ML estimates for possibly hypothetical materials (not simulated directly):

ML-r2SCAN+rVV10 with HSE06 band edges gives the α-Al(111)/hexagonal InN(101̄0) interface (remark: this method failed a lab check) an n-type Schottky barrier of -0.78 eV.
ML-DFT (r2SCAN) gives titanium containing dissolved rhodium at 600 kelvin a free energy change per solute atom on segregation from the bulk to grain boundaries of -0.51 eV.
ML-DFT (r2SCAN) gives the (213) surface of SrRh2B2N in I4/mmm a work function Φ of 3.30 eV.
ML-r2SCAN+rVV10 with HSE06 band edges gives Fm-3m Al(110) on Pbca ZnAs(100) (remark: this method failed a lab check) an n-type Schottky barrier of 0.81 eV.
ML-r2SCAN+rVV10 predicts that a Mg(0001) coating on ruthenium diboride-type RuB₂(110) (remark: this method failed a lab check) has a reversible work per unit area to separate the interface into two free surfaces of 2.62 J/m².
ML-r2SCAN+rVV10 gives Cs3Sr2NpV3Pt6S24 in R-3 a hole effective mass of 7.1 m0.
ML-DFT (r2SCAN) predicts that GaMnLi₂N₄ in I4̄, tetragonal has a shear modulus G of 60 GPa.
ML-DFT (r2SCAN) predicts that Y2Ag2Zn3 in C2/m has an ω_p of 4.24 eV.
ML-r2SCAN+rVV10 with HSE06 band edges gives a Rh(111) coating on fluorite-type SrF₂(111) an n-type Schottky barrier of 3.92 eV.
ML-r2SCAN with hybrid band edges gives amorphous Si0.7Ta0.3O2.15 on 4H-SiC (remark: a learned potential made the glass; this method failed a lab check) a conduction-band offset ΔE_c (insulator relative to the semiconductor) of 1.53 eV.
ML-r2SCAN+D3 gives amorphous As18Si15Ga18Te49 (remark: a learned potential made the glass) a formation energy of -0.08 eV atom⁻¹.
ML-HSE06 + spin-orbit coupling gives In0.5Al0.1875Ga0.3125As/AlAs0.0625Sb0.9375 on InP(001) (remark: this method failed a lab check) a conduction band lineup (second layer measured from the first layer) of 0.70 eV.
ML-DFT (r2SCAN) predicts that AgHfPt₂ in Fm3̄m, cubic has a K_0 of 194 GPa.
ML-r2SCAN on a learned potential's paths gives Mo diffusion via vacancies in MoLa₂C₂ in P4₂/mnm, tetragonal (path: the easiest) a diffusion barrier of 3.01 eV.
ML-DFT (r2SCAN) gives a single P ↔ Pt site swap in PtCaP in I4₁md, tetragonal (charge: 0) an antisite pair formation energy (nearby sites) of 1.61 eV.
ML-hybrid DFT (HSE06) predicts that a (010) slab of Po₂TeSe₂O in P1, triclinic (from the bulk band edges) has an E_vac − E_VBM of 5.39 eV.
ML-DFT (r2SCAN) predicts that melt-quenched amorphous Zr₂₇Na₁₂.₇O₆₀.₃ (remark: a learned potential made the glass) has a static dielectric constant of 18.5.
ML-r2SCAN+rVV10 gives melt-quenched amorphous Si₂₁Ta₉.₈Mg₄.₂O₅₃.₃N₁₁.₇ (remark: a learned potential made the glass) a Young's modulus of 96 GPa.
ML-DFT (r2SCAN) predicts that KRb5Ba6Zn4O13 in P21 has a hole effective mass of 12.3 m0.
ML-DFT (r2SCAN) predicts that Al6WO12 in R-3 has a K_0 of 242 GPa.
ML-r2SCAN+rVV10 predicts that a RuAl(110) coating on FeB-type TiSi(210) (remark: this method failed a lab check) has a reversible work per unit area to separate the interface into two free surfaces of 3.83 J/m².
ML-DFT-PBEsol gives ZnMgSc in P3̄, trigonal an electron-phonon resistivity at 300 K of 60 μΩ-cm.
ML-r2SCAN with HSE06 band edges gives the AlN(0001̄)/VIr interface (remark: this method failed a lab check) an n-type Schottky barrier of 2.04 eV.
ML-r2SCAN with HSE06 band edges gives the Si(110)/Zr₆FeAl₂ interface, with interfacial Sr (remark: this method failed a lab check) an n-type Schottky barrier of 0.30 eV.